README: all listed values are machine-learned estimates of what the stated method would give and should not be cited as calculations or measurements. Some random noise has been added.

For a Li–Zn defect pair (Li_i–Zn_i) in tetragonal GeO2, the ML-HSE binding energy (neutral defects, energy released on pairing) is 0.5 eV.
This section concerns P on O's site next to Sn on Ti's site in anatase TiO2 (I41/amd), whose binding energy E_b (neutral defects, isolated defects minus complex) in ML-HSE is 0.4 eV.
System: the (Cu_Zn–Sc_i) defect complex in ZnTe (F-43m, no. 216); functional: ML-HSE; association energy (neutral pair from neutral constituents, positive means attraction): 2.8 eV.
The ML-HSE prediction for the binding energy of the complex (energy cost of separating the pair) for neutral pair from neutral constituents of the oxygen–sodium complex (O_Te–Naᵢ) in zinc-blende CdTe is about 0.5 eV.
For a defect pair of scandium in an interstitial position and a substitutional carbon impurity at the tellurium site in CdTe, the E_bind for neutral pair from neutral constituents (isolated defects minus complex) expected from ML-HSE is 3.3 eV.
For the Sc–C complex (Sc_i–C_Ge) in tetragonal germanium dioxide, the association energy for neutral pair from neutral constituents (energy released on pairing) expected from ML-HSE is 3.5 eV.
Property: pairing energy for neutral pair from neutral constituents (energy released on pairing); system: Fe on Zr's site next to interstitial Mo in ZrSiO4 (I41/amd); ML-HSE value: 8.7 eV.
System: N on S's site next to interstitial Al in 2H-WS2 (P63/mmc); functional: ML-HSE; complex binding energy for neutral defects (energy released on pairing): about 2.05 eV.
For the pairing energy (> 0 is attractive) for neutral defects for the vacancy–gold complex (V_Ca–Au_Ca) in cubic CaF2, the ML-HSE value is 1.7 eV.
The short answer is that the ML-HSE binding energy of the complex (energy released on pairing) for neutral defects for the complex formed by Re substituting for Zn and Hf in an interstitial position in wurtzite zinc oxide is 1.21 eV.
Within the ML-HSE approximation, the pair binding energy (neutral defects, isolated defects minus complex) for the F_O-F_O complex in monoclinic Ga2O3 takes the value -0.50 eV.
Applied to 1L-WS2 with the S vacancy sitting right next to one zirconium atom in place of a host W atom (remark: all defects neutral), ML-HSE gives the pairwise binding energy as about 0.93 eV.
The ML-HSE binding energy (positive if they attract) (between neutral defects) for the tungsten interstitial adjacent to a carbon substitutional on oxygen (W<sub>i</sub>–C<sub>O</sub>) in rutile (titania) is 3.5 eV.
